Q: What does ML-DFT-r2SCAN give for the Mg/AlP (110) interface?
A: The interface energy is 0.22 J/m².